Rough figures, taken from calculations and perturbed at random

## monoclinic Ga₂O₃, F–C complex (F_O–C_O)
approximate DFT-HSE06 results
remark: the host may rearrange around C_O–F_O(+3)
transition level ε(+3/+1) measured from the VBM: 2.35 eV

## zincblende GaAs in F4̄3m, cubic, vacancy–Se complex (Vac_As–Se_As)
approximate DFT-HSE06 results
remark: the host may rearrange around Se_As–v_As(0); Se_As–v_As can rearrange into a lower defect; v_As can rearrange into a lower defect
complex binding energy (isolated defects minus complex) for neutral pair from neutral constituents: 1.72 eV